Zn₂Be₅Hg₂Te₃Se₆ [I4̄m2, #119]
functional: ML-r2SCAN+rVV10
density: 5.98 g/cc

NbK₂Se₃ [P1̄, #2]
functional: ML-r2SCAN+rVV10
estimated minimum direct band gap: 1.08 eV

Fe₅Y₅La₂Sr₃ [C2/m, #12]
functional: ML-DFT (r2SCAN)
Fermi-level DOS including spin-orbit effects: 0.75 per eV per atom

Cs₃HTe₂O₈ [P2₁/c, #14]
functional: ML-r2SCAN shifted to the HSE06 gap
Δn(589 nm): 0.046